Li$_8$CeO$_6$ (R-3) by ML-DFT (r2SCAN) -> static ε$_r$ 12.5
Na$_3$AcYBiS$_6$ (C2/m) by ML-r2SCAN+rVV10 -> κ$_L$ (avg., isotopically pure, 300 K, r2SCAN-BTE) 1.61 W/m-K
junction between Hg$_{0.375}$Cd$_{0.125}$Mg$_{0.5}$Te and Hg$_{0.4375}$Cd$_{0.5}$Mg$_{0.0625}$Te grown on CdSe$_{0.25}$Te$_{0.75}$(001) by ML-HSE06 + SOC (remark: this method failed a lab check) -> CBM of Hg$_{0.4375}$Cd$_{0.5}$Mg$_{0.0625}$Te relative to Hg$_{0.375}$Cd$_{0.125}$Mg$_{0.5}$Te -0.43 eV
La2RhSbO6 (P21/c) by ML-DFT (r2SCAN) (remark: without LO-TO splitting) -> highest optical phonon frequency at Γ 599 cm-1
PuClF2 (P63/mmc) by ML-r2SCAN+U and HSE06 -> static ε$_r$ 11.9
MgGa$_2$H$_2$F$_6$ (C2/m) by ML-r2SCAN+rVV10 -> electron effective mass m* 0.64 m0
ErCoIn$_5$ (P4/mmm) by ML-DFT (r2SCAN) -> plasma frequency 4.37 eV
Pm-3m MgAu(110) on P6$_3$mc AlN(0001)A, fit 2 by ML-r2SCAN+rVV10 with HSE06 band edges (remark: this method failed a lab check) -> electron injection barrier 2.78 eV